Estimates, from a fitted model

Answer: the room-temperature ML-estimated ΔH_f of cubic Cd$_3$O$_4$ [#227] is -1.06 eV per atom.

Answer: the room-temperature ML-estimated bandgap of CrP$_7$Se$_4$O$_{11}$ is 1.96 eV.

Answer: the room-temperature ML-estimated thermionic work function of Sc$_3$Te$_4$ is 4.5 eV.

Answer: the room-temperature ML-estimated thermal expansion coefficient α of Fe$_{0.3}$Mg$_{0.7}$CoSiO$_4$ is 6.7 ppm/K.

Answer: the room-temperature ML-estimated bandgap of Cs4SnAl2F14 is 7.68 eV.

Answer: the room-temperature ML-estimated ΔH_f of monoclinic HgFe$_2$O$_4$ [#12] is -1.34 eV per atom.

Answer: the room-temperature ML-estimated volume per atom of HO4SeBr3 is 19.38 Å³ per atom.

Answer: the room-temperature ML-estimated melting temperature T_m of IrInEr is 1739 K.

Answer: the room-temperature ML-estimated elastic constant C44 of V$_2$Nd is 13.5 GPa.

Answer: the room-temperature ML-estimated zero-frequency dielectric constant of MnTiTm$_2$S$_6$ is 28.0.

Answer: the room-temperature ML-estimated highest optical phonon frequency of tetragonal cesium tetrabromopalladate (Cs$_2$PdBr$_4$) (space group #123) is 246 cm⁻¹.

Answer: the room-temperature ML-estimated bandgap of Zr$_2$Na$_3$AsTe$_{11}$ is 0.86 eV.

Answer: the room-temperature ML-estimated volume per atom of Sr$_2$Ni$_{0.57}$Zn$_{0.43}$TeO$_6$ is 12.33 Å³ per atom.

Answer: the room-temperature ML-estimated ΔH_f of Nd$_4$Mo$_4$O$_{11}$ is -2.61 eV per atom.

Answer: the room-temperature ML-estimated ionisation potential of Zn$_{0.87}$Sn$_{1.13}$N$_2$ is 6.8 electronvolts.

Answer: the room-temperature ML-estimated bandgap of GaN$_{0.9999}$C$_{0.0001}$ is 2.96 eV.